NiAl(110) on ZnF2(110) (rutile type) by ML-r2SCAN+rVV10 (remark: this method failed a lab check) -> work of separation W_sep 0.74 J m-2
(312) Sr8Mn2SnSb4O8 surface (#44), from the bulk band edges by ML-HSE06 -> ionization potential 3.30 eV
C10H8CoBr2O6V2 (P-1) by ML-r2SCAN+rVV10 -> electron band mass 18.6 m_e
ZrB2 (#191), B and Zr on each other's sites, charge: 0 by ML-r2SCAN -> swap energy ΔE_swap for two nearby atoms 13.83 eV
P2Rh2O9 (#9), N atom occupying an O lattice site by ML-HSE06 (remark: further charges may be stable) -> acceptor ionization energy (0/−) 1.22 eV
Li4Be3Zn3S8 (Cm) by ML-r2SCAN -> predicted energy band gap 3.78 eV
Si–Si0.40625Ge0.53125Sn0.0625 heterointerface, pseudomorphic on MgS(110) by ML-HSE06 + SOC (remark: this method failed a lab check) -> valence band offset (Si relative to Si0.40625Ge0.53125Sn0.0625) -0.42 eV
melt-quenched amorphous Pb0.53Ti0.47O1.47 by ML-r2SCAN with HSE06's shift (remark: a learned potential made the glass; this method failed a lab check) -> predicted E_Tauc 3.45 eV
Sc3MoN4 (I-43m) by ML-r2SCAN+rVV10 -> formation energy per atom -1.86 eV/atom
amorphous As94Ta6 oxide by ML-HSE06 (remark: a learned potential made the glass) -> predicted bandgap with tail states 4.36 eV
C15H10KAsO5 (#4) by ML-r2SCAN+rVV10 -> incompressibility 14.8 GPa
(110) Zr5Se4 surface (#87) by ML-r2SCAN -> electron work function 3.37 eV
Li5CoN4 (#83), at 300 K by ML-r2SCAN -> lattice thermal conductivity κl in the absence of isotopic disorder 5.4 W m⁻¹ K⁻¹
melt-quenched amorphous Si0.68Ca0.32O1.68 by ML-r2SCAN with HSE06's shift (remark: a learned potential made the glass; this method failed a lab check) -> predicted E_Tauc 6.58 eV
C10H8F3NO (#2) by ML-r2SCAN+rVV10 -> hole effective mass mp* 9.7 m_e
Br impurity in Rh at T = 600 K by ML-r2SCAN -> intergranular segregation free energy -1.40 eV